Task: estimate the ML-r²SCAN result for Y2InAlO6 (P21/m).
Answer: predicted band gap 4.14 eV

Task: estimate the ML-r²SCAN result for Co4 Ni3 Pt1 (P4/mmm).
Answer: predicted band gap 0.00 eV

Task: estimate the ML-r²SCAN+rVV10 result for Hf1 K2 Se3 (C2/c).
Answer: predicted band gap 1.92 eV

Task: estimate the ML-r²SCAN+rVV10 result for Ge1 In2 Se1 (I-42d).
Answer: predicted band gap 0.16 eV

Q: What does ML-r²SCAN give for As1 Ni6 Pd2 V2 (Pmc2_1)?
A: The predicted band gap is 0.00 eV.

Task: estimate the ML-r²SCAN result for Sn4 Ti1 W4 (I4/mmm).
Answer: predicted band gap 0.00 eV

Task: estimate the ML-r²SCAN result for V4Mo3Pd (P4/mmm).
Answer: predicted band gap 0.00 eV

Q: What does ML-r²SCAN+rVV10 give for Mg8(OH)14Te·H2O (P1)?
A: The predicted band gap is 3.57 eV.